Estimated by a model fitted to DFT

- 4H-SiC, Cl on C's site next to Ni on Si's site: ML-HSE06 (remark: shallow levels aren't counted) +1/0 charge-state transition energy above the VBM 2.29 eV
- wurtzite GaN, Ge at a Ga site beside a Ca atom occupying a Ga site: surrogate HSE06 (remark: shallow levels aren't counted) (+1/0) level measured from the valence band maximum 0.18 eV
- diamond, substitutional arsenic on the carbon sublattice paired with gallium replacing a carbon atom: ML-predicted HSE06 (remark: shallow levels aren't counted) position of the +2/+1 level above the VBM 0.35 eV
- wurtzite AlN, Be_i interstitial beside molybdenum at an aluminum site: surrogate HSE06 (remark: shallow levels aren't counted) +4/+3 charge-state transition energy above the VBM 1 eV
- crystalline InGaZnO4, with Ga and Zn ordered in rows, Ca on In's site next to Si on In's site: estimated HSE06 (remark: shallow levels aren't counted) (+1/0) level measured from the valence band maximum 0.38 eV
- α-Al2O3, K substituting for Al next to interstitial C: ML-predicted HSE06 (remark: shallow levels aren't counted) +2/0 thermodynamic level (from VBM) 2.93 eV
- hexagonal La2O3 (space group P-3m1), Ba replacing a La atom next to a C atom occupying a La site: surrogate HSE06 (remark: shallow levels aren't counted) transition level above valence band (+1/0) 0.97 eV
- tetragonal SrTiO3, P on Sr's site next to P on Ti's site: estimated HSE06 (remark: shallow levels aren't counted) transition level above valence band (+4/+2) 1.9 eV